Estimates, from a fitted model

The ML-estimated highest Γ-point phonon frequency of SbTeBr is roughly 176 wavenumbers. The ML-estimated highest Γ-point phonon frequency of MgLi$_{4}$P$_{2}$ is roughly 461 wavenumbers. The ML-estimated highest Γ-point phonon frequency of TbYO3 is roughly 580 wavenumbers. The ML-estimated highest Γ-point phonon frequency of CaCl$_{0.15}$F$_{1.85}$ is roughly 410 wavenumbers.